Output of a DFT surrogate for known or invented materials:

| formula | space group | case | functional | remark | result |
|---|---|---|---|---|---|
| La3IO8 | Cmcm | iodine vacancy migration, ion charge: 2, path: the easiest | ML-r2SCAN on a learned potential's paths | - | E_mig 2.3 eV |
| ReSe3Cl | P21/c | - | ML-r2SCAN+rVV10 | without LO-TO splitting | highest phonon wavenumber at q = 0 (without LO–TO splitting) 329 1/cm |
| ZrNb2Tc | Immm | (101) surface | ML-GGA-PBEsol | - | E_surf 2.6 J m-2 |
| RuWN2 | P63/mmc | - | ML-r2SCAN+rVV10 | - | estimated band-gap energy 0.0 eV |
| Y4La2O | I4/mmm | - | ML-GGA-PBEsol | - | bulk resistivity at room temperature 122 uOhm cm |
| Ga18Cu3AgSnAs4S19(010) slab | P1 | - | ML-r²SCAN | - | E_surf 0.5 J m-2 |
| Rb3TiOF5 | I4mm | - | ML-r²SCAN | - | effective mass of a hole (m*_h) 9 m₀ |
| Mn2C(120) slab | Pnnm | - | ML-r²SCAN | - | workfunction 4.1 eV |